Properties predicted by machine learning for real and hypothetical materials (not simulated directly):

Q: What does an ML model of a learned potential give for a-Ge₄₁Sb₉Se₂₅Te₂₅?
A: The mass density (ρ) is 5.15 g/cm³.